Estimates from a network trained on simulations for real and hypothetical materials (not first-principles results).

When NiCu4Zn in C2/m is calculated with ML-r²SCAN, the bare plasma frequency ω<sub>pl</sub> is 6.87 eV.

We ran ML-r2SCAN+rVV10 on Cs3SiAuI4 in Amm2 and found that its formation energy from the elements is -1.14 eV per atom.